Machine-learning estimates, not calculations

At the ML-predicted r2SCAN+rVV10 level, HoTl(100) on a GaSe(0001) [P63/mmc] substrate (remark: this method failed a lab check: work of separation) shows a work of separation per unit area of 1.27 J m⁻².

According to ML-predicted r2SCAN+rVV10, LaH2(111) on a MgBe2N2(0001) substrate (remark: this method failed a lab check: work of separation) has a work of separation per unit area of 0.63 J m⁻².

According to ML-predicted r2SCAN+rVV10, Pm-3m Ti3InN(110) on Fm-3m Au(100) has a work of separation per unit area of 4.01 J m⁻².

According to ML-predicted r2SCAN+rVV10, NbO(110) on a ThGe(100) substrate has a work of separation per unit area of 1.84 J m⁻².